Estimated by a model fitted to DFT

Task: estimate the ML-r2SCAN+rVV10 result for a Fe3Al(100) [Fm-3m]/RuSe2(100) [Pa-3] stack (remark: this method failed a lab check: work of separation).
Answer: W_sep 2.7 J m⁻²